Approximate values: calculated results with some random noise added.

Estimated ΔEc (second layer relative to the first layer) for the In0.375Ga0.625As0.5625Sb0.4375/AlSb interface (substrate: GaSb(001)) (approximate HSE06 with spin–orbit coupling): about 0.70 eV.
We report the approximate HSE06 metastable trap depth Ec − Et (+3/+2) for a F substitutional on O next to a S substitutional on O (F(O)–S(O)) in β-Ga2O3 as about 2.28 eV.
Based on approximate HSE06, the binding energy for (In(Ge)-In(Ge))⁻¹ formed from In(Ge)⁻¹ + In(Ge)⁻¹ + h⁺ (positive = bound) for In on Ge's site next to In on Ge's site in diamond-cubic Ge (Fd-3m) is estimated at -0.1 eV.
The approximate HSE06 with spin–orbit coupling result for the ΔEv (first layer relative to the second layer) of In0.4375Ga0.5625As0.9375Sb0.0625/Hg0.0625Cd0.9375S0.8125Se0.0625Te0.125 on InP(110) is 0.8 eV.
The table lists the approximate r2SCAN with HSE06 band edges hole barrier height for the NiZr/a-Al2O3 interface (remark: a learned potential made the glass; doubtful) as about 4.71 eV.
When sulfur substituted for germanium or silicon at the interface of Si0.5Ge0.5 grown on Si(111) (1.95×10¹⁴ per cm²) (remark: the alloy is an ordered stand-in) is treated with approximate HSE06, the solute partitioning energy from silicon into Si0.5Ge0.5 is about 0.07 eV.
Checked the approximate HSE06 binding energy for neutral defects (positive = bound) for a S substitutional on O next to interstitial Li (S(O)–Li(i)) in α-quartz O2Si (P3_221) (remark: the host may rearrange around S_O–Li_i(0)) and got 0.1 eV.
Approximate r2SCAN with HSE06 band edges predicts the hole barrier height for WIr on top of β-Ga2O3(100) (remark: this method failed its lab check) to be 3.2 eV.
Next is the MgS1−xSex (x = 0.9375)/InP interface (substrate: InP(110)), where approximate HSE06 with spin–orbit coupling puts the ΔEv (first layer relative to the second layer) at -1.3 eV.
The binding energy for (S(O)-W(Hf))⁻³ formed from S(O)⁰ + W(Hf)⁻³ (positive = bound) obtained with approximate r2SCAN for a S substitutional on O next to a W substitutional on Hf (S(O)–W(Hf)) in monoclinic HfO2 (remark: some electrons of S_O–W_Hf(-3) may be the host's own; some electrons of W_Hf(-3) may be the host's own; a level of S_O–W_Hf may be missing) is 1.74 eV.
Estimated metastable trap level Et − Ev (-1/-2) for a Mg substitutional on Sc next to a Sc vacancy (Mg(Sc)–V(Sc)) in cubic O3Sc2 (Ia-3) (approximate HSE06): 2.68 eV.
For C(i) migration in wurtzite OZn (charge state +4), the approximate r2SCAN activation barrier for 3D migration (upper bound) is about 1.72 eV.
Evaluating the ΔEv (first layer relative to the second layer) for β-Al0.25In0.25Ga1.5O3/β-Al1.25Ga0.75O3 on β-Al0.25Ga1.75O3(001) (remark: this method failed a lab check: barrier for holes) with approximate dielectric-dependent hybrid with spin–orbit coupling gives about 0.25 eV.
The short answer is that the approximate r2SCAN ΔE_seg per defect for the S-doped W Σ3(112) GB (substitution at the open site, 4-fold cell) is -0.19 eV.
Method: approximate HSE06; property: ΔEm for 3D migration; structure: diffusion of In-site B via In vacancies in bixbyite In2O3 (charge state -3); value: about 2.58 eV.
Checked the approximate HSE06 with spin–orbit coupling shift in the Schottky barrier for electrons for Ga for Si in plane 3 (site 1, with 4 Si as neighbours) at a contact of amorphous Zr0.50Si0.50 on Si, sample 3 and got about 0.6 eV.
The predicted ΔEv (first layer relative to the second layer) for the In0.5Al0.3125Ga0.1875P/GaAs interface (substrate: GaAs(110)), using approximate HSE06 with spin–orbit coupling, is -0.54 eV.
If approximate HSE06 is used for F on O's site next to Nb on Zr's site in monoclinic ZrO2 (P21/c), the resulting trap level Et − Ev (+2/+1) is 3.3 eV.
